{"formula": "SiC(100) [F-43m] on top of GeSe(100)", "xc": "ML-r2SCAN+rVV10", "interface dipole [eV]": 1.7}